Surrogate-model predictions

crystal & symmetry & case & method & remark & result \\
\hline
wurtzite AlN & P63mc & Mn on Al's site next to a vacancy of N & ML-predicted HSE06 & shallow levels aren't counted & triple donor level (+3/+2) above Ev 0.49 eV \\
beta-Ga2O3 & C2/m, monoclinic & gallium-site boron paired with gallium-site boron & surrogate HSE06 & shallow levels aren't counted & donor level (+1/0) above Ev 0.94 eV \\
rhombohedral LaAlO3 & R-3c & As on O's site next to Sc on La's site & surrogate HSE06 & shallow levels aren't counted & transition level (+3/+1) above Ev 1.83 eV \\
HfO2 & Pca21 & In on Hf's site next to Y on Hf's site & estimated HSE06 & shallow levels aren't counted & double donor level (+2/+1) above Ev 0.35 eV \\
CuAu-I ordered In0.5Ga0.5As & - & cobalt interstitial paired with gallium-site beryllium, ordered alloy structure & ML-HSE06 & shallow levels aren't counted & donor level (+1/0) above Ev 0.4 eV \\
sinoite (Si2N2O) & - & silicon-site vacancy paired with silicon-site tin & surrogate HSE06 & shallow levels aren't counted & acceptor level (0/−1) above Ev 2.75 eV \\
ordered Hf0.5Zr0.5O2 & Pc, monoclinic & hafnium-site lithium paired with oxygen-site iodine, ordered alloy structure & ML-estimated HSE06 & shallow levels aren't counted & transition level (0/−2) above Ev 2.08 eV \\
zinc-blende SiC & - & carbon-site tin paired with silicon-site nitrogen & ML-HSE06 & shallow levels aren't counted & donor level (+1/0) above Ev 1.99 eV \\
zinc-blende GaP & F-43m & vacancy of P next to interstitial Be & estimated HSE06 & shallow levels aren't counted & transition level (+3/+1) above Ev 0.22 eV \\
wurtzite GaN & P63mc & I on N's site next to interstitial Fe & estimated HSE06 & shallow levels aren't counted & transition level (+2/0) above Ev 2.89 eV \\
diamond cubic Si & - & substitutional tin paired with substitutional gold & ML-HSE06 & shallow levels aren't counted & donor level (+1/0) above Ev 0.26 eV \\
cubic BAs & - & lithium interstitial paired with a boron-site vacancy & estimated HSE06 & shallow levels aren't counted & acceptor level (0/−1) above Ev 0.5 eV \\
zinc-blende ZnSe & F-43m & Ag on Zn's site next to N on Se's site & ML-predicted HSE06 & shallow levels aren't counted & double acceptor level (−1/−2) above Ev 1.05 eV \\
InGaZnO4 & P2/m & Al on In's site next to a vacancy of Zn, an ordered alloy & estimated HSE06 & shallow levels aren't counted & transition level (+1/−2) above Ev 1.23 eV \\
2H-MoS2 & P63/mmc, hexagonal & molybdenum-site manganese paired with molybdenum-site gallium & surrogate HSE06 & shallow levels aren't counted & double acceptor level (−1/−2) above Ev 0.6 eV \\
wurtzite BeO & - & lithium interstitial paired with oxygen-site tellurium & ML-HSE06 & shallow levels aren't counted & transition level (+4/+3) above Ev 0.04 eV \\